Estimates, from a fitted model

# ML-estimated electrical resistivity [μΩ cm]
potassium platinum sulfide (KPtS) (P-62m, No. 189) = 65
CePtIn3.7Zn0.3 = 42.5
intermetallic Gd6Ni = 166
strontium iron nickel antimonide (SrFeNiSb2) = 111
V24Cr3SiPt = 74
hafnium palladium oxide (Hf4Pd2O) = 282
intermetallic Sr3Sn13Ru4 = 214
ScV6Ge6 = 117
vanadium carbide (V0.97C0.03) = 34.4
CaH12Ir4 = 51
LuMo4Cu = 46.2
intermetallic NiIr = 10.2
Mn4Ru = 97
intermetallic Ba2AlBi8 = 144
Si7Ni16Pt6 = 80
intermetallic CsLu3Ag12 = 23.0